an ML model of a dielectric-dependent hybrid+SOC predicts that SrHfO3/LaScO3, coherently strained to (001)-oriented KTaO3 (remark: this method failed a lab check) has a VBM of SrHfO3 relative to LaScO3 of -0.56 eV.
an ML model of a dielectric-dependent hybrid+SOC gives SrSn0.75Ti0.25O3/Ca0.5Pb0.5Zr0.5Hf0.5O3 on PbHfO3(001) (remark: this method failed a lab check) a VBM of SrSn0.75Ti0.25O3 relative to Ca0.5Pb0.5Zr0.5Hf0.5O3 of -1.27 eV.
an ML model of a dielectric-dependent hybrid+SOC predicts that NaTaO3/LaGaO3, coherently strained to (001)-oriented K0.5Na0.5TaO3 (remark: this method failed a lab check) has a VBM of NaTaO3 relative to LaGaO3 of -0.13 eV.
an ML model of a dielectric-dependent hybrid+SOC gives SrSnO3/LaScO3, coherently strained to (001)-oriented KTaO3 (remark: this method failed a lab check) a VBM of SrSnO3 relative to LaScO3 of -0.77 eV.